Estimated by a model fitted to DFT

compound & symmetry & system & functional & remark & result \\
\hline
beta-Ga2O3 & C2/m & C on O's site next to interstitial O & estimated HSE06 hybrid DFT & shallow levels aren't counted & (0/2−) transition level below the conduction band 0.39 eV \\
zinc-blende GaAs & - & Be-for-Ga substitution adjacent to a Mn-for-Ga substitution (BeGa–MnGa) & ML-predicted HSE06 hybrid DFT & shallow levels aren't counted & acceptor ionization energy (0/−) 0.36 eV \\
tungstenite (WS$_{2}$) & No. 194 & Ca-for-W substitution adjacent to K at an interstitial site (Ca$_\text{W}$–K$_\text{i}$) & estimated HSE06 hybrid DFT & - & association energy (positive means attraction) for neutral pair from neutral constituents 2.01 eV \\
rock-salt MgO & - & C-for-O substitution adjacent to Cl at an interstitial site (C$_\text{O}$–Cl$_\text{i}$) & ML-HSE06 hybrid DFT & - & association energy (positive means attraction) for E$_{F}$ at the VBM -1.43 eV \\
4H-SiC & No. 186 & Ga-for-Si substitution adjacent to a Pd-for-Si substitution (GaSi–PdSi) & ML-HSE06 hybrid DFT & - & association energy (positive means attraction) for (Ga$_\text{Si}$-Pd$_\text{Si}$) (q = 0) formed from Ga$_\text{Si}$ (q = -1) + Pd$_\text{Si}$ (q = +1) 0.48 eV \\
zinc-blende InP & - & S-for-P substitution adjacent to Cr at an interstitial site (S$_\text{P}$–Cr$_\text{i}$) & ML-estimated HSE06 hybrid DFT & - & association energy (positive means attraction) for E$_{F}$ at midgap -0.27 eV \\
hexagonal La2O3 & P-3m1 & Hf on La's site next to interstitial Be & ML-estimated HSE06 hybrid DFT & shallow levels aren't counted & (+/−) transition level below the conduction band 0.41 eV \\
diamond cubic Si & - & substitutional Mg dopant adjacent to H at an interstitial site (Mg$_\text{Si}$–H$_\text{i}$) & surrogate HSE06 hybrid DFT & - & association energy (positive means attraction) for E$_{F}$ at the CBM 1.07 eV \\
monoclinic ZrHfO$_{4}$ & No. 7 & Cu-for-Zr substitution adjacent to interstitial O (Cu$_\text{Zr}$–O$_\text{i}$), ordered alloy & ML-predicted HSE06 hybrid DFT & - & association energy (positive means attraction) for neutral pair from neutral constituents 1.49 eV \\
baddeleyite (ZrO$_{2}$) & - & As-for-O substitution adjacent to a Ba-for-Zr substitution (AsO–BaZr) & ML-estimated HSE06 hybrid DFT & - & association energy (positive means attraction) for (As$_\text{O}$-Ba$_\text{Zr}$) (q = +1) formed from As$_\text{O}$ (q = +3) + Ba$_\text{Zr}$ (q = -2) 2.43 eV \\
TiO2 & P42/mnm & Sb migration by the vacancy mechanism, rutile, on Ti's site, paired with a vacancy of Ti, charge -3 & ML-r2SCAN meta-GGA & - & migration barrier 2.22 eV \\
BN & F-43m & Na on B's site next to a vacancy of B & ML-predicted HSE06 hybrid DFT & - & association energy (positive means attraction) for neutral pair from neutral constituents 3.39 eV \\
sphalerite (ZnS) & - & Mn-for-Zn substitution adjacent to an Y-for-Zn substitution (MnZn–YZn) & estimated HSE06 hybrid DFT & shallow levels aren't counted & (2+/+) double donor level below the conduction band 3.1 eV \\
ceria (CeO2) & Fm-3m & Be on Ce's site next to interstitial Ce & estimated HSE06 hybrid DFT & shallow levels aren't counted & (3+/2+) triple donor level above the valence band 0.86 eV \\
wurtzite AlN & P63mc & As on N's site next to Mg on Al's site & surrogate HSE06 hybrid DFT & shallow levels aren't counted & (3+/2+) triple donor level above the valence band 0.66 eV \\
cubic Y$_{2}$O$_{3}$ & - & Ta-for-Y substitution adjacent to N at an interstitial site (Ta$_\text{Y}$–N$_\text{i}$) & ML-HSE06 hybrid DFT & - & association energy (positive means attraction) for (Ta$_\text{Y}$-N$_\text{i}$) (q = +1) formed from Ta$_\text{Y}$ (q = +2) + N$_\text{i}$ (q = -1) 1.35 eV \\
wurtzite GaN & P63mc & vacancy of N next to interstitial Mn & surrogate HSE06 hybrid DFT & - & association energy (positive means attraction) for E$_{F}$ at midgap 0.92 eV \\
sapphire (Al$_{2}$O$_{3}$) & - & Fe-for-Al substitution adjacent to F at an interstitial site (Fe$_\text{Al}$–F$_\text{i}$) & surrogate HSE06 hybrid DFT & - & association energy (positive means attraction) for (Fe$_\text{Al}$-F$_\text{i}$) (q = +2) formed from Fe$_\text{Al}$ (q = +1) + F$_\text{i}$ (q = +1) 0.01 eV \\
zinc-blende AlAs & - & La$_\text{i}$ diffusion, charge state +1 & ML-predicted r2SCAN meta-GGA & - & migration barrier 1.56 eV \\
tetragonal SrTiO3 & I4/mcm & Sc on Ti's site next to Ta on Ti's site & surrogate HSE06 hybrid DFT & - & association energy (positive means attraction) for neutral pair from neutral constituents 3.01 eV \\
zinc-blende CdTe & - & Si$_\text{i}$ diffusion, charge state -2 & ML-estimated HSE06 hybrid DFT & - & migration barrier 0.85 eV \\
monoclinic HfO$_{2}$ & - & La-for-Hf substitution adjacent to N at an interstitial site (La$_\text{Hf}$–N$_\text{i}$) & ML-HSE06 hybrid DFT & shallow levels aren't counted & (3+/2+) triple donor level above the valence band 0.31 eV \\
beta-Si$_{3}$N$_{4}$ & - & Re-for-Si substitution adjacent to a Ti-for-Si substitution (ReSi–TiSi) & ML-estimated HSE06 hybrid DFT & - & association energy (positive means attraction) for (Re$_\text{Si}$-Ti$_\text{Si}$) (q = -3) formed from Re$_\text{Si}$ (q = -2) + Ti$_\text{Si}$ (q = -1) -0.31 eV \\
2H-MoS$_{2}$ & - & Ge-for-Mo substitution adjacent to a Li-for-Mo substitution (GeMo–LiMo) & estimated HSE06 hybrid DFT & shallow levels aren't counted & (−/2−) double acceptor level above the valence band 0.59 eV \\